Properties predicted by machine learning:

With ML-r²SCAN, we obtain for amorphous Zr0.65Hf0.24Al0.11O1.945 (remark: a learned potential made the glass) a low-frequency dielectric constant of 21.3.

With ML-r²SCAN, we obtain for amorphous Si0.61La0.35Ti0.04O1.825 (remark: a learned potential made the glass) a low-frequency dielectric constant of 11.0.

Calculations on amorphous Si0.52B0.35Zn0.13O1.695 with ML-r²SCAN (remark: a learned potential made the glass) yield a low-frequency dielectric constant of 4.43.

Calculations on amorphous Si0.14N0.19Te0.45H0.22 (density 1.729 g/cm³) with ML-r²SCAN (remark: a learned potential made the glass) yield a low-frequency dielectric constant of 13.8.

Calculations on amorphous Al54Hf28Si18 oxide with ML-r²SCAN (remark: a learned potential made the glass) yield a low-frequency dielectric constant of 10.2.

Calculations on amorphous In0.26As0.07Te0.67 with ML-r²SCAN (remark: a learned potential made the glass) yield a low-frequency dielectric constant of 26.3.

Calculations on amorphous Ge0.18Sb0.22Te0.6 with ML-r²SCAN (remark: a learned potential made the glass) yield a low-frequency dielectric constant of 40.2.

With ML-r²SCAN, we obtain for amorphous Mg70Si23Ge7 oxide (remark: a learned potential made the glass) a low-frequency dielectric constant of 8.8.

With ML-r²SCAN, we obtain for amorphous Mg0.25Al0.15As0.11Se0.49 (remark: a learned potential made the glass) a low-frequency dielectric constant of 10.5.

Calculations on amorphous BPOxNy (B:P = 57:43, O:N = 62:38) with ML-r²SCAN (remark: a learned potential made the glass) yield a low-frequency dielectric constant of 4.91.

Calculations on amorphous Ge58As22S20 with ML-r²SCAN (remark: a learned potential made the glass) yield a low-frequency dielectric constant of 21.4.

With ML-r²SCAN, we obtain for amorphous Ge0.2Sb0.25Se0.55 (remark: a learned potential made the glass) a low-frequency dielectric constant of 20.5.

With ML-r²SCAN, we obtain for amorphous tin zirconium zinc indium oxide (Zr/(Sn+Zr+Zn+In) = 0.24, Zn/(Sn+Zr+Zn+In) = 0.14, In/(Sn+Zr+Zn+In) = 0.03) (remark: a learned potential made the glass) a low-frequency dielectric constant of 16.3.

Calculations on amorphous Si81Y19 oxide with ML-r²SCAN (remark: a learned potential made the glass) yield a low-frequency dielectric constant of 5.88.

Calculations on amorphous Hf0.77Al0.11La0.06Ba0.06O1.855 with ML-r²SCAN (remark: a learned potential made the glass) yield a low-frequency dielectric constant of 17.7.

Calculations on amorphous Sn0.59In0.36Ga0.05O1.79 with ML-r²SCAN (remark: a learned potential made the glass) yield a low-frequency dielectric constant of 15.1.

Calculations on amorphous Si0.36Hf0.34Y0.3O1.85 with ML-r²SCAN (remark: a learned potential made the glass) yield a low-frequency dielectric constant of 12.5.

With ML-r²SCAN, we obtain for amorphous Al0.62Te0.27Zn0.11O1.58 (remark: a learned potential made the glass) a low-frequency dielectric constant of 11.3.

With ML-r²SCAN, we obtain for amorphous Sb47As26S27 (remark: a learned potential made the glass) a low-frequency dielectric constant of 29.5.

With ML-r²SCAN, we obtain for amorphous C0.71Si0.2N0.09 (density 2.717 g/cm³) (remark: a learned potential made the glass) a low-frequency dielectric constant of 13.7.

Calculations on amorphous Hf0.85Zr0.1Al0.05O1.975 with ML-r²SCAN (remark: a learned potential made the glass) yield a low-frequency dielectric constant of 19.3.

Calculations on amorphous Si0.45Mg0.39Ge0.16O1.61 with ML-r²SCAN (remark: a learned potential made the glass) yield a low-frequency dielectric constant of 6.82.

With ML-r²SCAN, we obtain for amorphous B0.47Si0.35P0.1Li0.08O1.695 (remark: a learned potential made the glass) a low-frequency dielectric constant of 4.04.

Calculations on amorphous Al0.4Y0.36Hf0.24O1.62 with ML-r²SCAN (remark: a learned potential made the glass) yield a low-frequency dielectric constant of 15.1.

With ML-r²SCAN, we obtain for amorphous Ga0.18Si0.53Te0.29 (remark: a learned potential made the glass) a low-frequency dielectric constant of 16.1.

Calculations on amorphous Ge30Sb12S42Se16 with ML-r²SCAN (remark: a learned potential made the glass) yield a low-frequency dielectric constant of 13.4.

Calculations on amorphous K34Si28B22Y16 oxide with ML-r²SCAN (remark: a learned potential made the glass) yield a low-frequency dielectric constant of 7.44.

With ML-r²SCAN, we obtain for amorphous In0.47Hf0.35Ta0.18O1.855 (remark: a learned potential made the glass) a low-frequency dielectric constant of 18.1.

Calculations on amorphous Sr0.31Se0.38S0.31 with ML-r²SCAN (remark: a learned potential made the glass) yield a low-frequency dielectric constant of 13.2.

With ML-r²SCAN, we obtain for amorphous Ta45Pt35Nb20 oxide (remark: a learned potential made the glass) a low-frequency dielectric constant of 18.4.

With ML-r²SCAN, we obtain for amorphous In64Sb36 oxide (remark: a learned potential made the glass) a low-frequency dielectric constant of 15.6.

Calculations on amorphous Hf0.86Mg0.14O1.86 with ML-r²SCAN (remark: a learned potential made the glass) yield a low-frequency dielectric constant of 18.5.